Learned estimates of DFT results for real and hypothetical materials (not first-principles results).

We ran ML-r2SCAN on LuLa on amorphous ZrO2 (remark: a learned potential made the glass; this method failed a lab check) and found that its effective work function (EWF) is 3.60 eV.